ML estimates for possibly hypothetical materials (not first-principles results)

When RbSr2IO6 [P21/c] is calculated with ML-r²SCAN, the highest LO phonon frequency at Γ is 731 1/cm.
We ran ML-r²SCAN on PdGeF6 [R-3] and found that its highest LO phonon frequency at Γ is 670 1/cm.
When Hf₁₅SiO₃₂ [Im3̄m] is calculated with ML-r2SCAN+rVV10, the highest LO phonon frequency at Γ is 815 1/cm.
We ran ML-r2SCAN+U on Na₄Sc₃MoO₈ [R3̄m] and found that its highest LO phonon frequency at Γ is 623 1/cm.
We ran ML-r2SCAN+U on Ca₃CoNb₂O₉ [P3̄m1] and found that its highest LO phonon frequency at Γ is 866 1/cm.
When SnP₂O₇ (tin(IV) pyrophosphate) [P2₁] is calculated with ML-r2SCAN+U, the highest LO phonon frequency at Γ is 1306 1/cm.
We ran ML-r2SCAN+U on Rb₃Ni₂F₇ [I4/mmm] and found that its highest LO phonon frequency at Γ is 466 1/cm.
When SrFe₂O₄ [Cmc2₁] is calculated with ML-r2SCAN+U, the highest LO phonon frequency at Γ is 783 1/cm.
We ran ML-r²SCAN on laurionite-type barium hydroxide iodide and found that its highest LO phonon frequency at Γ is 3556 1/cm.
We ran ML-r2SCAN+U on TiSb(PO₄)₃ [R3̄] and found that its highest LO phonon frequency at Γ is 1277 1/cm.
When Ca₂V₂O₇ (calcium pyrovanadate) [P1̄] is calculated with ML-r²SCAN, the highest LO phonon frequency at Γ is 993 1/cm.
We ran ML-r2SCAN+rVV10 on Ba2YAlS5 [Cmc21] and found that its highest LO phonon frequency at Γ is 495 1/cm.
When RbAg₂FeAs₂O₈ [C2/m] is calculated with ML-r2SCAN+U, the highest LO phonon frequency at Γ is 903 1/cm.
We ran ML-r2SCAN+rVV10 on KSn₂Br₅ [C2/c] and found that its highest LO phonon frequency at Γ is 189 1/cm.
When ordered SrTe₀.₂₅S₀.₇₅ [Cmmm] is calculated with ML-r2SCAN+rVV10, the highest LO phonon frequency at Γ is 273 1/cm.
We ran ML-r2SCAN+rVV10 on Sr2CaS3 [P-3m1] and found that its highest LO phonon frequency at Γ is 321 1/cm.
We ran ML-r²SCAN on ReRu₂IrSi₆ [Pbcn] and found that its highest LO phonon frequency at Γ is 507 1/cm.
We ran ML-r²SCAN on AgInO₂ (silver indium oxide) [R3̄m] and found that its highest LO phonon frequency at Γ is 638 1/cm.
We ran ML-r²SCAN on Sc₂TiO₅ [Cm] and found that its highest LO phonon frequency at Γ is 838 1/cm.
We ran ML-r²SCAN on BaF₂ (barium fluoride) [Fm3̄m] and found that its highest LO phonon frequency at Γ is 330 1/cm.
When Ca₂GdFrS₄ [P2/m] is calculated with ML-r²SCAN, the highest LO phonon frequency at Γ is 317 1/cm.
We ran ML-r2SCAN+rVV10 on Be₂AlCuTe₃S [R3m] and found that its highest LO phonon frequency at Γ is 557 1/cm.
When Hf3O3N2 [Cmc21] is calculated with ML-r²SCAN, the highest LO phonon frequency at Γ is 862 1/cm.
When Ni₂V₂O₇ (nickel pyrovanadate) [C2/m] is calculated with ML-r²SCAN, the highest LO phonon frequency at Γ is 1006 1/cm.
We ran ML-r²SCAN on Cs₆InTe₄MoAuS₆ [P1̄] and found that its highest LO phonon frequency at Γ is 430 1/cm.
We ran ML-r2SCAN+U on KNiFeF₆ [P3̄1c] and found that its highest LO phonon frequency at Γ is 543 1/cm.
We ran ML-r²SCAN on Ca2OS [P2/m] and found that its highest LO phonon frequency at Γ is 517 1/cm.
We ran ML-r2SCAN+U on Sr₂Co(AsO₄)₂ [P1̄] and found that its highest LO phonon frequency at Γ is 910 1/cm.
When Sr₈Fe₂Ru₂O₁₃ [C2/m] is calculated with ML-r2SCAN+U, the highest LO phonon frequency at Γ is 768 1/cm.
When Rb₆Si₂O₇ [C2/m] is calculated with ML-r²SCAN, the highest LO phonon frequency at Γ is 982 1/cm.
We ran ML-r2SCAN+U on NiSbBO5 [C2/m] and found that its highest LO phonon frequency at Γ is 1133 1/cm.
We ran ML-r²SCAN on Ba₃GdInO₆ [P4₁] and found that its highest LO phonon frequency at Γ is 563 1/cm.